A fitted model's guesses for possibly hypothetical materials (not simulated directly):

With ML-r²SCAN, we obtain for CaCrAs2 [R-3m] a lowest plasmon of 16 eV.

With ML-r²SCAN+SOC, we obtain for Ba$_2$Pt$_3$O$_8$ [C2/m, #12] a valence spin splitting of 0.0 meV.

With ML-r²SCAN, we obtain for CdCa$_2$V$_2$O$_8$ [R-3, #148] an electronic polarisability of 20 Å³ per formula unit.

With ML-r²SCAN with HSE06 band edges, we obtain for the H interstitial in Ra$_2$P$_6$O$_{17}$ [P2$_1$, #4] (defect formation energy minimized over growth conditions) (remark: further charges may be stable) a formation energy with Fermi level at valence band top (charge +1) of -2.4 eV.

Calculations on Sc$_2$IrAu [I4/mmm, #139] with ML-r²SCAN yield a reflectance (550 nm) of 39 %.

With ML-r²SCAN, we obtain for Au$_2$Rh$_5$InGa$_2$ [P4/mbm, #127] a rms Fermi velocity of 4.0 ×10⁵ m/s.

Calculations on Fr$_3$BiO$_3$ [P2$_1$3, #198] with ML-r²SCAN+rVV10 yield a vibrational free energy (50 K) of 30 meV/atom.

With ML-r²SCAN, we obtain for Ca$_2$AgZn$_5$ [Cmcm, #63] a permittivity at 633 nm (ε2) of 14.

With ML-r²SCAN, we obtain for CdSiF$_6$ [P4$_2$, #77] a hole mass (along c) of 6 m_e.

Calculations on 49.7TiO$_2$·44.4WO$_3$·5.8La$_2$O$_3$ glass with ML-r²SCAN+rVV10 (remark: a learned potential made the glass) yield a mean coordination of the cations of 5.5.

With ML-r²SCAN, we obtain for La$_6$O$_{13}$ [C2/m, #12] a density of 6.1 g/cm³.

Calculations on AgMoF$_6$ [P-1, #2] with ML-r²SCAN+U yield a highest longitudinal phonon frequency at gamma of 708 cm-1.

Calculations on SrMoO$_4$(001) on a MgO(100) substrate with ML-r²SCAN+rVV10 with HSE06 band edges yield a conduction offset (film less substrate) of -3.1 eV.

With ML-r²SCAN+rVV10, we obtain for Ba3Ga2Sb4 [Pnnm] an estimated band gap with spin-orbit coupling of 0.0 eV.

Calculations on Ca$_{10}$(S$_2$)(PS$_4$)$_6$ [R-3, #148] (at T = 300 K) with ML-r²SCAN yield a lattice thermal conductivity (c) of 0.7 W/(m K).

With ML-r²SCAN, we obtain for CdMnPtO$_6$ [P312, #149] a vibrational free energy (200 K) of 59 meV/atom.